Neural-network predictions (not calculations)

formula & symmetry & system & theory & remark & result \\
\hline
Xe(100)/TaON(111) heterointerface & - & - & ML-r²SCAN+rVV10 with HSE06 band edges & - & valence-band edge of the film above that of the substrate -1.00 eV \\
orthorhombic Ca2Nb7 & Cmcm & neutral point defect V(Nb), Nb-rich & ML-r2SCAN & - & ΔEf 1.75 eV \\
UNbC2 & R-3m & - & ML-r2SCAN & - & plasma energy 3.32 eV \\
rhombohedral Nb3PtZr2 & R-3m & - & ML-r2SCAN & - & predicted energy gap 0.00 eV \\
rhombohedral HfO8Si2Zn2 & R-3m & - & ML-r²SCAN+rVV10 & without LO-TO splitting & highest optical phonon frequency at Γ 1027 cm-1 \\
rhombohedral Ba2O6SrTe & R-3 & point defect O(i) & ML-r²SCAN with HSE06 band edges & further charges may be stable & (+/0) donor level above the valence band 0.96 eV \\
monoclinic Ca3Cl16Mn2V3 & P2_1 & - & ML-r²SCAN+U+rVV10 & - & ΔHf -2.02 eV per atom \\
tetragonal Ca3O4Sr(100) & I4/mmm & - & ML-r2SCAN & - & VBM depth below vacuum 3.92 eV \\
monoclinic Cd8Mg8OS12Te3(011) & C2 & - & ML-r2SCAN & - & specific surface energy 0.49 J/m^2 \\
Sb(0001) deposited on TiO2(001) (brookite type) & - & - & ML-r²SCAN+rVV10 & this method failed a lab check & interfacial work of separation 0.32 J/m^2 \\
InxAl1−xAs (x = 0.1875)/Al0.0625Ga0.9375As0.75P0.25 heterojunction grown on GaAs0.375P0.625(110) & - & - & ML-HSE06+SOC & this method failed a lab check & valence-band edge of the first layer above that of the second layer -0.16 eV \\
orthorhombic AlHO2 & Pca2_1 & - & ML-r2SCAN & - & B0 164 GPa \\
orthorhombic O8SiSn3 & Immm & point defect V(Sn) & ML-r²SCAN with HSE06 band edges & further charges may be stable & (+/0) donor level above the valence band 1.20 eV \\
orthorhombic C8LaMn3 & Pnma & - & ML-r2SCAN & - & electron-phonon resistivity at 300 K 88 μΩ cm \\
Ir(001) deposited on trigonal boria-type B2O3(01−11) & - & - & ML-r²SCAN+rVV10 with HSE06 band edges & - & n-type SBH 4.08 eV \\
P-4m2 AlInP2(112) [zincblende (110)] on P6222 CrSi2(10-10) & - & - & ML-r²SCAN+rVV10 & this method failed a lab check & interfacial work of separation 2.04 J/m^2 \\
cubic CVZn(111) & Fm-3c & - & ML-r2SCAN & - & workfunction 4.52 eV \\
hexagonal B4MgV & P6/mmm & - & ML-PBEsol & - & B0 199 GPa \\
ZrRu(100)/CsH(100) junction & - & - & ML-r²SCAN+rVV10 & this method failed a lab check & interfacial work of separation 1.25 J/m^2 \\
Ti2CCl2/monolayer MoS2 junction & - & - & ML-r²SCAN+rVV10 with HSE06 band edges & this method failed a lab check & n-type SBH 0.56 eV \\
Ca7Al16FeSe28S4 & P3 & - & ML-r2SCAN & - & hole effective mass 21.2 m0 \\
triclinic Ge6La7Pt4Rh2Th2 & P1 & - & ML-r2SCAN & - & plasma energy 1.70 eV \\
orthorhombic SeSi6W8Y & Pmm2 & - & ML-r2SCAN & - & ΔHf -0.30 eV per atom \\
Na(110)/TmOI(001), coincidence cell 2 & - & - & ML-r²SCAN+rVV10 with HSE06 band edges & this method failed a lab check; 4f levels left out & n-type SBH 0.38 eV \\